Ca3Cd4Te8 in P-3m1
functional: ML-r2SCAN+rVV10
DOS at E$_{F}$: 0.217 per eV per atom

NaYGe$_{2}$O$_{6}$ in #15
functional: ML-HSE06
estimated band gap with SOC: 5.45 eV

Zn$_{5}$PbCl$_{12}$ in #12
functional: ML-r2SCAN+rVV10
binding energy per atom relative to free atoms (SOC included): 2.78 eV atom⁻¹

K$_{3}$Ag$_{3}$As$_{2}$ in #166
functional: ML-r2SCAN
density of states effective mass for electrons: 0.45 mₑ